{"compound": "Zr₂Cu/AlGaN₂(101̄0)", "method": "ML-r²SCAN with HSE06 band edges", "remark": "this method failed a lab check", "Schottky barrier Φn [eV]": 1.49}
{"compound": "LaSI₇", "space_group": "Pc", "method": "ML-HSEsol", "εs": 9.6}
{"compound": "cubic NaCl(100) on top of orthorhombic Sr₃SiO(100)", "method": "ML-r²SCAN+rVV10", "remark": "this method failed a lab check", "W_sep [J m-2]": 0.37}
{"compound": "amorphous 45Ta₂O₅·43Ga₂O₃·12La₂O₃", "method": "ML-r²SCAN+rVV10", "remark": "a learned potential made the glass", "modulus of elasticity in tension [GPa]": 89}
{"compound": "TlNa₂RbBr₆", "space_group": "R3", "method": "ML-r²SCAN+rVV10", "effective mass of a hole (m*h) [m0]": 10.1}
{"compound": "AgC₄NH₃I", "space_group": "P1̄", "system": "(100)-oriented surface, from the bulk band edges", "method": "ML-r²SCAN+rVV10", "E_vac − E_VBM [eV]": 5.58}
{"compound": "La₂Sb/ZnO(0001)", "method": "ML-r²SCAN with HSE06 band edges", "remark": "this method failed a lab check", "Schottky barrier Φn [eV]": -0.50}
{"compound": "orthorhombic W₂C(101)/cubic BeSe(110)", "method": "ML-r²SCAN+rVV10 with HSE06 band edges", "remark": "this method failed a lab check", "Schottky barrier Φn [eV]": 1.54}
{"compound": "Pd₄Ga₂Al₂ThBa", "space_group": "P4/mmm", "method": "ML-DFT-r2SCAN", "elastic shear modulus [GPa]": 29.9}
{"compound": "AlSb₂Te", "space_group": "P4/mmm", "system": "(101)-oriented surface", "method": "ML-r²SCAN+rVV10", "vacuum work function [eV]": 4.49}
{"compound": "Pd₂La₂O₅", "space_group": "P4₂/m", "system": "indium replacing lanthanum, under the most favorable growth conditions for the defect", "method": "ML-r²SCAN with HSE06 band edges", "remark": "further charges may be stable", "formation energy for EF in the middle of the band gap [eV]": 1.09}
{"compound": "amorphous SiO₂/HfO₂ stack with an oxide layer whose cations are 50% mercury and 50% promethium", "method": "ML-DFT-r2SCAN", "remark": "a learned potential made the glass; this method failed a lab check; the HfO2 is largely crystalline", "threshold-voltage change (ΔVTH) [V]": -0.736}
{"compound": "CuAlSb₂", "space_group": "P4/nmm", "system": "(001)-oriented surface", "method": "ML-RPBE", "RPBE adsorption energy of H [eV]": 0.40}
{"compound": "ZrCo₂/Si(111), with Pt segregation", "method": "ML-r²SCAN with HSE06 band edges", "remark": "this method failed a lab check", "Schottky barrier Φn [eV]": 0.45}
{"compound": "YMg5Ni2", "space_group": "Immm", "system": "(103) surface", "method": "an ML model of the study of adsorption in HSE06+D4 (starting from r²SCAN's structures)", "energy of adsorption of OH from the D4-corrected HSE06 hybrid functional [eV]": -1.95}
{"compound": "Ru₃Si", "space_group": "Pm3̄n", "system": "(100)-oriented surface", "method": "ML-RPBE", "RPBE adsorption energy of C [eV]": 1.75}